Estimated by a model fitted to DFT

| Compound | Space group | Case | Functional | Result |
|---|---|---|---|---|
| cubic BAs | #216 | Mg_B-Na_B associate | surrogate DFT-HSE06 | binding energy of the complex (positive = bound) for Mg_B′ + Na_B′ -> (Mg_B–Na_B)′′ 0.02 eV |
| wurtzite BeO | - | B_Be-Sr_Be associate | estimated DFT-HSE06 | binding energy of the complex (positive = bound) for EF at the CBM 0.15 eV |
| 4H-SiC | - | Ag_Si-B_Si associate | ML-predicted DFT-HSE06 | binding energy of the complex (positive = bound) for Ag_Si′′ + B_Si′ -> (Ag_Si–B_Si)′′′ -0.35 eV |
| MgO | Fm-3m | Al on Mg's site next to As on Mg's site | estimated DFT-HSE06 | binding energy of the complex (positive = bound) for Al_Mg^{•} + As_Mg^{••} -> (Al_Mg–As_Mg)^{•••} -0.54 eV |